Estimates for ideal, clean interfaces

| Formula | Method | Remark | Ideal work of separation [J/m^2] |
|---|---|---|---|
| P63/m Ti3Se4(11-20) on P-3m1 Ge2Sb2Te5(0001) | surrogate r2SCAN+rVV10 | this method failed a lab check: work of separation | 0.2 |
| P63/mmc VP(10-10) on C2/m TaSb2(001) | surrogate r2SCAN+rVV10 | - | 2.4 |
| Zr<sub>3</sub>AlN(021) on an YZn(110) substrate | surrogate r2SCAN+rVV10 | - | 2.8 |
| interface between Zn(0001) and Zr-terminated SrZrO<sub>3</sub>(010) (orthorhombic perovskite type) | surrogate r2SCAN+rVV10 | this method failed a lab check: a work of adhesion's change between two substrates | 0.8 |